Estimates, from a fitted model

Columns: ML-estimated C_44 [GPa]; ML-estimated melting point [kelvin]
Zn0.97Mg0.014Fe0.0094Sb0.0006Ca0.006CO3: 44 1136
MnIn2: 34 953
YbFe16Ni2: 90 1534
CrInSn: 36 951
Sr5Er2ZrAl2O13: 70 2185